Estimated by a model fitted to DFT

| formula | functional | ideal work of separation (W_sep) [J/m²] |
|---|---|---|
| Fm-3m RbF(100)/P4_32_12 Cu2S(101) | ML-predicted r2SCAN+rVV10 | 0.4 |
| Fm-3m GdSb(100)/I4/mcm Ta2Ni(110) | ML-predicted r2SCAN+rVV10 | 3.1 |
| Pm-3m HfRu(111)/Pbcn W2C(010) | ML-predicted r2SCAN+rVV10 | 5 |
| Fm-3m ZrN(100)/Pnma TiSi(210) | ML-predicted r2SCAN+rVV10 | 1.7 |